Machine-learning estimates, not calculations

At the ML-r²SCAN+rVV10 level, tetragonal LaOCl(001) covered by tetragonal Sn(110) (remark: this method failed a lab check: work of separation) shows a work of separation (WoS) of 0.3 J m-2.
At the ML-r²SCAN+rVV10 level, L12 VIr3(100) covered by cubic YIr2(110) shows a work of separation (WoS) of 5.1 J m-2.
At the ML-r²SCAN+rVV10 level, orthorhombic SrSn(010) covered by hexagonal La(0001) shows a work of separation (WoS) of 1 J m-2.
According to ML-r²SCAN+rVV10, chalcopyrite CuInTe2(110) covered by hexagonal Re(0001) (remark: this method failed a lab check: work of separation) has a work of separation (WoS) of 2.1 J m-2.